Surrogate-model predictions

F in an interstitial position neighboring Mn in an interstitial position in baddeleyite-type HfO2 was studied in ML-HSE, where its binding energy (positive if they attract) (F_i(-1) + Mn_i(0) → F_i–Mn_i(-1)) equals 0.29 eV.